# Estimates from a network trained on simulations for possibly hypothetical materials

ML-r2SCAN run on Li₂Pb₃NpS₆ (C2/m, monoclinic) finished: effective mass of a hole (m*h) = 0.86 m_e
ML-HSE06+SOC run on interface of Zn₀.₆₂₅Hg₀.₃₇₅S with Zn₀.₆₈₇₅Cd₀.₃₁₂₅S₀.₈₁₂₅Se₀.₁₈₇₅, (001) orientation, at the in-plane lattice constant of Si₀.₉₃₇₅Ge₀.₀₆₂₅ (remark: this method failed a lab check) finished: conduction band offset of the second layer with respect to the first layer = 0.59 eV
ML-r2SCAN run on ScZr₃N (Pmn2₁, orthorhombic) finished: modulus of elasticity in shear = 54 GPa
ML-r²SCAN+U+rVV10 run on Ti4Se2O15 (P-43m) finished: effective mass of a hole (m*h) = 4.8 m_e